These calculated values have been blurred a little, so none is exact

{"formula": "wurtzite ZnO", "case": "Li_Zn-Mg_Zn complex", "xc": "approximate HSE06", "remark": "Li_Zn probably holds its hole too weakly here", "equilibrium binding energy at mid-gap [eV]": -0.06}
{"formula": "2H-AlN", "case": "complex of zirconium substituting for aluminum and zirconium in place of one aluminum atom", "xc": "approximate HSE06", "binding energy associated with Zr_Al(0) + Zr_Al(+1) → Zr_Al–Zr_Al(+1) [eV]": 0}
{"formula": "wurtzite GaN", "case": "phosphorus substituting for nitrogen beside germanium replacing a gallium atom", "xc": "approximate HSE06", "stabilization energy of the pair in Ge_Ga(+1) + P_N(0) → Ge_Ga–P_N(+1) [eV]": 0.29}
{"formula": "zinc-blende InP", "sg": "F-43m", "case": "C atom occupying a P site next to substitutional S on the P sublattice", "xc": "approximate HSE06", "binding energy (positive if they attract) (C_P(-1) + S_P(+1) → C_P–S_P(0)) [eV]": 0.5}
{"formula": "monoclinic ZrO2", "case": "Ga on Zr's site next to Ta on Zr's site", "xc": "approximate HSE06", "defect-pair binding energy for Ga_Zr(-1) + Ta_Zr(0) → Ga_Zr–Ta_Zr(-1) [eV]": 0.67}
{"formula": "crystalline InGaZnO4, with Ga and Zn ordered in rows", "case": "Hf on the In sublattice immediately neighbouring a vacancy left by a missing In atom", "xc": "approximate HSE06", "remark": "Hf_In–v_In can rearrange into a lower defect; the host may rearrange around v_In(0)", "E_B (neutral) [eV]": 1.68}
{"formula": "bixbyite Sc2O3", "case": "Mg on Sc's site next to Si on Sc's site", "xc": "approximate HSE06", "binding energy of the complex formed via Mg_Sc(0) + Si_Sc(+1) → Mg_Sc–Si_Sc(+1) [eV]": 0.41}
{"formula": "bixbyite In2O3", "case": "H interstitial and an interstitial H atom on neighbouring sites", "xc": "approximate HSE06", "binding energy (positive if they attract) (H_i(+1) + H_i(+1) → H_i–H_i(+2)) [eV]": -0.28}